Surrogate-model predictions for materials that may not exist:

ML-r2SCANh run on YGe3N3 (C2221) finished: static dielectric constant ε0 = 18.1
ML-r2SCAN and r2SCAN+rVV10 run on Bi3Tb2Cs3S9 (P21/c, no. 14) finished: static dielectric constant ε0 = 25.9
ML-r²SCAN run on Sr2GeO3 (P21/c) finished: static dielectric constant ε0 = 11.8
ML-r²SCAN run on SrWO4 (I41/amd) finished: static dielectric constant ε0 = 6.50
ML-r2SCAN+U and HSE06 run on clinohedrite (CaZnSiO4·H2O) finished: static dielectric constant ε0 = 7.5
ML-r²SCAN run on SnPt3Tl2S6 (P-3m1, no. 164) finished: static dielectric constant ε0 = 16.0
ML-HSEsol run on Zn3Mg5Te2Se6 (P-1, no. 2) finished: static dielectric constant ε0 = 7.9
ML-r²SCAN run on Ti6Y4SrBa5O24 (P21, no. 4) finished: static dielectric constant ε0 = 67